Machine-learning estimates, not calculations

[ML-predicted HSE06] wurtzite GaN (space group P63mc), 1NN complex of Zn at a site normally held by Ga with substitutional Cd on the Ga site: binding energy associated with Cd_Ga(0) + Zn_Ga(0) → Cd_Ga–Zn_Ga(0) = 0.36 eV
[surrogate HSE06] monoclinic HfO2, extra, interstitial Na atom beside an extra, interstitial F atom: Fermi-level-dependent binding energy at the host's own trapped hole's level = 0.04 eV
[ML-estimated HSE06] InGaZnO4 (space group P2/m), Sc_In-Sn_Ga pair, an ordered alloy: charge-conserving binding energy for Sc_In(0) + Sn_Ga(+1) → Sc_In–Sn_Ga(+1) = 0.05 eV
[estimated HSE06] 4H-SiC (space group P63mc), nearest-neighbor pair of a Ni interstitial and B on the Si site: pair binding energy at total charge 0 = 1.54 eV
[ML-HSE06] α-Al2O3, substitutional Ca on the Al sublattice next to a Fe_i interstitial: neutral binding energy = 4.74 eV
[ML-estimated HSE06] baddeleyite (ZrO2), first-neighbour pair formed by one Sn atom in place of a host Zr atom and Ge at a site normally held by Zr: binding energy, neutral complex from neutral partners = 0.22 eV
[ML-estimated HSE06] In2O3 (space group Ia-3), As on interstitial sites in charge state -1, bixbyite: migration enthalpy = 1.28 eV